Surrogate-model predictions for known or invented materials (not calculations)

ML-r2SCAN + SOC run on HfSn₂O₆ (space group C2/c, monoclinic) finished: conduction spin splitting coefficient α = 0.000 eV Å
ML-r²SCAN run on CoNi14Cu (space group Amm2) finished: lowest plasmon = 10 eV
ML-r²SCAN run on Co₂GaGe (space group P4/mmm, tetragonal) finished: log moment slope with log volume = 1.1
ML-r2SCAN shifted to the HSE06 gap run on La₈SiGe₆S₈O₁₈ (space group P1̄, triclinic) finished: onset of direct absorption at 1 per μm = 4.1 eV
ML-r²SCAN run on Ba2GdTeO6 (space group I4/mmm) finished: Poisson ratio = 0.28
ML-r²SCAN run on Y₄LiNiO (space group Cmcm, orthorhombic) finished: interband ε2 (2 eV) = 14
ML-r2SCAN + SOC run on LiScNH (space group P4/nmm, tetragonal) finished: r2SCAN gap with the coupling = 0.9 eV
ML-r2SCAN+U and HSE06 run on Ca3SrFe2(CO3)6 (space group P-1) finished: total infrared intensity = 21664 km/mol
ML-r²SCAN run on Y₉In₆Ga₁₂Ni₅Rh₂₇ (space group Pm, monoclinic) finished: daylight through a 10 nm film = 25 %
ML-r2SCAN shifted to the HSE06 gap run on Tb₂Cu(SO₄)₂(TeO₃)₂ (space group P1̄, triclinic) (remark: 4f levels left out) finished: predicted onset above band gap = 0.32 eV
ML-r²SCAN run on Rh6Mg5Si (space group Immm) finished: states at the Fermi level = 0.36 per eV per atom
ML-r²SCAN run on Ba2NiN2 (space group I4/mmm) finished: mean phonon frequency = 223 cm-1
ML-r2SCAN+rVV10 run on CaPtBi (space group Pnma) finished: Poisson ratio = 0.34
ML-r²SCAN run on Fr3Rb3Zn2Br10 (space group I4/mcm) finished: r2SCAN gap without the coupling = 4.0 eV
ML-r²SCAN run on MgMnGeS₄ (space group Imma, orthorhombic) finished: longitudinal sound speed = 5.7 km/s
ML-r2SCAN shifted to the HSE06 gap run on Cs2RbGaH6 (space group Fm-3m) finished: refractive index at 589 nm = 1.8